We used a machine-learned model to estimate what the named method would give for every value below; these are not calculations or measurements. Some random noise has been added.

The surrogate r2SCAN+rVV10 number for the work of separation of the Na(110)/B-ended ZrB2(0001) (aluminium diboride structure) interface with 6.4e14 Si atoms per square centimetre (remark: this method has passed no lab check, and failed one on pairs that react) is 1.8 J/m².
The table lists the surrogate r2SCAN work of adhesion (energy per area to part the interface into relaxed surfaces, leaving the impurity where the energy is lower) for Cr(110) deposited over Cl at 13.0 atoms per nm² on MnP-type NiGe(210) (remark: not checked against measurements) as 0.6 J/m2.
Checked the surrogate HSE06 binding energy (separated minus paired, all defects neutral) for P at a site normally held by As in the first coordination shell of Te occupying one As site in AlAs and got 0.6 eV.
Using surrogate r2SCAN, we find that the dopant segregation energy (positive if the dopant prefers the semiconductor interior to every interface site) for substitutional Zn at the boundary between Si(111) and a film of ErAu (relaxed from COD 1510124) (remark: an idealized interface) is -1.9 eV.
The surrogate r2SCAN+rVV10 result for the work of separation (relaxed, with the impurity staying on whichever surface gives the lower energy) of Rh(001) deposited over an amount of C equivalent to 1.00 ML on corundum-type Ga2O3(11-20) (remark: this method failed a lab check: a work of adhesion's change between two substrates) is 1.2 J/m².
The table lists the surrogate HSE06 binding energy for the nearest-neighbour pair of a vacancy on the As sublattice and one Se atom in place of a host As atom in zinc-blende GaAs (remark: all defects neutral) as about 1.1 eV.
[surrogate HSE06] The binding energy (energy released when two neutral defects form a neutral pair) for an interstitial Au atom next to interstitial Co in cubic BN is 4.0 eV.
